Estimates for ideal, clean interfaces

Q: What does ML-r2SCAN+rVV10 give for P63/mmc WSe2(0001) on I4/mmm Sr4P2O(001)?
A: The W_sep is 0.49 J m-2.